Estimated by a model fitted to DFT

Formula; Theory; Remark; Result
film of TaN (10-10) [P-6m2] on PdP₂O₆ (010); ML-predicted r2SCAN+rVV10; this method failed a lab check: work of separation; work of separation per unit area 1.1 J m⁻²
film of Ti₃O (10-10) on ZrW₂ (111); ML-predicted r2SCAN+rVV10; -; work of separation per unit area 4.9 J m⁻²
film of La₂BiO₂ (103) on NdSe₂ (10-2); ML-predicted r2SCAN+rVV10; this method failed a lab check: work of separation; work of separation per unit area 1.3 J m⁻²
K (110)/CaWO₄ (112); ML-predicted r2SCAN+rVV10; this method failed a lab check: a work of adhesion's change between two substrates; interface separation energy 0.6 J m⁻²
Im-3m Nb(110) on Pna21 MgGeN2(100); ML-predicted r2SCAN+rVV10; this method failed a lab check: work of separation; work of separation per unit area 3 J m⁻²
film of MgPd (100) on CaPtO₃ (010); ML-predicted r2SCAN+rVV10; this method failed a lab check: work of separation; work of separation per unit area 4.3 J m⁻²
film of CaF₂ (111) on NaHoS₂ (0001); ML-predicted r2SCAN+rVV10; -; work of separation per unit area 0.5 J m⁻²
film of Au (110) on RuAl (111); ML-predicted r2SCAN+rVV10; -; work of separation per unit area 3.4 J m⁻²
P63/mcm Sc5Ge3(10-10) on Fm-3m LaH2(110); ML-predicted r2SCAN+rVV10; -; work of separation per unit area 1.6 J m⁻²
K(110) on WSi2(101) (molybdenum disilicide structure); ML-predicted r2SCAN+rVV10; this method has passed no lab check, and failed one on pairs that react; interface separation energy 1.3 J m⁻²
film of Zr (0001) on AgCd₂GaS₄ (100); ML-predicted r2SCAN+rVV10; this method failed a lab check: work of separation; work of separation per unit area 2.7 J m⁻²
film of CuAl₂ (211) on HoTe (100); ML-predicted r2SCAN+rVV10; -; work of separation per unit area 1.4 J m⁻²
film of MoP (0001) on BeO (10-10); ML-predicted r2SCAN+rVV10; this method failed a lab check: work of separation; work of separation per unit area 1.5 J m⁻²
film of LaBr₃ (10-10) on CaO₂ (001); ML-predicted r2SCAN+rVV10; -; work of separation per unit area 0.2 J m⁻²
film of V₃Si (110) on Fe₃Al (110); ML-predicted r2SCAN+rVV10; -; work of separation per unit area 4.3 J m⁻²
film of Nb₅Ge₃ (101) on MgBe₂N₂ (0001); ML-predicted r2SCAN+rVV10; this method failed a lab check: work of separation; work of separation per unit area 1.8 J m⁻²
Fm-3m Ar(111) on R-3m RbTbSe2(0001); ML-predicted r2SCAN+rVV10; -; work of separation per unit area 0.1 J m⁻²
film of Bi₄O₇ (010) on Mg₂Ge (111); ML-predicted r2SCAN+rVV10; -; work of separation per unit area 1 J m⁻²
film of WSi₂ (001) on TaB₂ (10-11); ML-predicted r2SCAN+rVV10; -; work of separation per unit area 2.7 J m⁻²